Estimates, from a fitted model

Columns: ML-estimated linear thermal expansion coefficient [10⁻⁶ K⁻¹]; ML-estimated melting point [kelvins]
SrCo2B2 is 9.4, 1700
EuH13 is 25.5, 250
Mg2Sb is 22.4, 1200
Dy2Zr2O7 is 8.7, 2500
Gd13Sm is 12.4, 1400
Ti6Rb is 14.7, 1400
NiAl4 is 15.1, 1100
CsH2(IO3)3 is 30.7, 590